# A fitted model's guesses for possibly hypothetical materials

- Na3TaIn3Cu3PdO12 [P-1]: ML-r2SCAN meta-GGA formation enthalpy -1.67 eV/atom
- Sc3Pd12Ge [P4/mmm]: ML-r2SCAN meta-GGA formation enthalpy -0.74 eV/atom